The following values are all machine-learning estimates of the named functional's results, rather than calculations or measurements. Some random noise has been added.

Applied to P on O's site next to interstitial C in ceria (CeO2) (Fm-3m), ML-estimated HSE06 gives the binding energy (positive if they attract) (between neutral defects) as 1.72 eV.
Q: What is the ML-estimated HSE06 complex binding energy (positive means attraction) for neutral pair from neutral constituents for a complex of Cu on the Zr site and Al on the Zr site (Cu_Zr–Al_Zr) in monoclinic ZrO₂? A: -0.38 eV.
With the ML-estimated HSE06 functional, the binding energy for neutral pair from neutral constituents (positive if bound) for a complex of a Mo interstitial and a Pd interstitial (Mo_i–Pd_i) in tetragonal GeO2 works out to 1.5 eV.
At the ML-estimated HSE06 level, the pairing energy for neutral pair from neutral constituents (isolated defects minus complex) for the complex formed by N replacing O and Ga replacing Y in C-type yttrium oxide is 0.41 eV.
The pairing energy (neutral defects, > 0 is attractive) for Sb on Si's site next to interstitial Cu in Si2N2O (Cmc21), according to ML-estimated HSE06, is about 1.4 eV.
The ML-estimated HSE06 data give the binding energy (positive if they attract) (between neutral defects) for a copper dopant on a cerium site neighboring a zinc interstitial in fluorite CeO<sub>2</sub> as about 5.17 eV.
The value we adopt for the ML-estimated HSE06 binding energy Eb (neutral pair from neutral constituents, positive = bound) of the F(Te)–Ptᵢ center in zinc-blende ZnTe is 1.1 eV.
